Surrogate-model predictions

At the estimated HSE06 level, a nearest-neighbor pair of a Cu_i interstitial and substitutional Ta on the Hf sublattice in baddeleyite-type HfO2 shows a binding energy of the 0 complex of 0.66 eV.